Surrogate-model predictions

| formula | symmetry | system | theory | energy barrier for diffusion (excluding formation) [eV] |
|---|---|---|---|---|
| SiC | F-43m | O_C-V_C pair in the +1 charge state, 3C | ML-predicted HSE06 | 4.49 |